These calculated values have been blurred a little, so none is exact

approximate HSE06 run on HfZrO4 (Pc), F_O-V_O pair, an ordered alloy finished: (+1/0) level measured from the valence band maximum = 5.21 eV
approximate HSE06 run on polar orthorhombic HfO2, N on O's site next to Si on Hf's site (remark: N_O–Si_Hf(+5) has rearranged away from the named sites; N_O–Si_Hf(+5) may not be converged; N_O–Si_Hf(+4) has rearranged away from the named sites) finished: thermodynamic charge transition level (+5/+4) from the valence band = 1.34 eV
approximate HSE06 run on diamond cubic Si (Fd-3m), Pt_Si-Sn_Si complex finished: ε(+1/0) above the valence band maximum = 0.4 eV
approximate HSE06 run on wurtzite GaN (P63mc), Li on Ga's site next to Sc on Ga's site finished: (0/-1) level measured from the valence band maximum = 0.22 eV